compound; symmetry; case; functional; remark; (0/+) defect level below the bottom of the conduction band [eV]
LaBiCu2O2Se2; P4mm; point defect N_O; ML-r2SCAN with HSE06 band edges; further charges may be stable; 0.95
apatite-type Sr5V3O12F; -; point defect Mo_V; ML-HSE06; further charges may be stable; 1.32
Rb3GdMoO4F4; Cm; point defect Va_Gd; ML-r2SCAN with HSE06 band edges; further charges may be stable; 3.70
BaMg2As2; P-1; point defect Va_As; ML-r2SCAN+rVV10 with HSE06 band edges; further charges may be stable; 0.07